Machine-learning estimates for known or invented materials (not first-principles results)

A P vacancy (VP) in CaP$_3$ (calcium triphosphide) (No. 12) was studied in ML-HSE06 (remark: further charges may be stable), where its charge-state transition level (+1/0) referenced to the VBM equals 0.67 eV.
Within ML-r2SCAN+rVV10, NiTaY$_3$B$_{10}$ (10$\bar{2}$) (No. 13) is found to have a surface energy per unit area of 2.53 J/m2.
ZrCu$_2$Ge$_3$ (221) (No. 12) was studied in ML-PBEsol, where its workfunction equals 4.46 eV.
Mo$_2$C (110) with a Bi (0001) overlayer was studied in ML-r2SCAN+rVV10 (remark: this method failed a lab check), where its ideal work of separation (W$_{sep}$) equals 1.99 J/m2.
PtCaP (001) (No. 26) was studied in ML-r2SCAN+rVV10, where its surface energy per unit area equals 1.42 J/m2.
GaBe$_2$AgSe$_4$ (001) (No. 121) (from the bulk band edges) was studied in ML-HSE06, where its valence band maximum below the vacuum level equals 5.85 eV.
Within ML-r2SCAN+U, CuTiO$_3$ (copper titanate) (No. 2) (temp. 300 K) is found to have a lattice thermal conductivity κ$_{pure}$ of isotopically pure material of 8.5 W/(m K).
Within ML-r2SCAN, amorphous Mg–Al–Ta–Si–O (29 at.% Mg, 11.6 at.% Al, 1.8 at.% Ta, 2.2 at.% Si and 55.4 at.% O) (remark: a learned potential made the glass) is found to have an estimated E$_g$ including tail states of 3.74 eV.
O migration by the interstitial mechanism in CaBi3O6 (R-3) (path: the easiest) was studied in ML-r2SCAN+rVV10 on a learned potential's paths, where its barrier height for migration equals 1.07 eV.
the LaGaO$_3$–PbZr$_{0.5}$Hf$_{0.5}$O$_3$ heterointerface (substrate: LSAT(001)) was studied in an ML model of a dielectric-dependent hybrid+SOC (remark: this method failed a lab check), where its conduction-band edge of PbZr$_{0.5}$Hf$_{0.5}$O$_3$ above that of LaGaO$_3$ equals -1.81 eV.
Within ML-r2SCAN+rVV10 with HSE06 band edges, P63/mmc Ho(0001) on F-43m AlSb(110) (remark: this method failed a lab check; 4f levels left out) is found to have an n-type SBH of 0.85 eV.
Na$_{29}$MgNiO(CN$_2$)$_{15}$(NH$_2$) (No. 1) was studied in ML-r2SCAN+rVV10, where its estimated VBM–CBM gap equals 1.80 eV.
Co$_4$C$_3$ (100) (No. 220) was studied in ML-r2SCAN, where its workfunction equals 4.79 eV.
Within ML-r2SCAN, BaN2 (I4/mmm) is found to have a direction-averaged coefficient of linear thermal expansion (CLTE) at 300 K of 18.4 ppm/K.
the Ba$_{0.5}$Pb$_{0.5}$HfO$_3$–SrZrO$_3$ heterointerface (substrate: Sr$_{0.5}$Pb$_{0.5}$Zr$_{0.5}$Sn$_{0.5}$O$_3$(001)) was studied in an ML model of a dielectric-dependent hybrid+SOC (remark: this method failed a lab check), where its valence-band edge of Ba$_{0.5}$Pb$_{0.5}$HfO$_3$ above that of SrZrO$_3$ equals 0.87 eV.
Within ML-r2SCAN with hybrid band edges, the a-Sc$_{0.7}$Ca$_{0.3}$O$_{1.35}$/GaP interface (remark: a learned potential made the glass; this method failed a lab check) is found to have a conduction-band offset ΔE$_c$ (barrier for electrons) of 1.39 eV.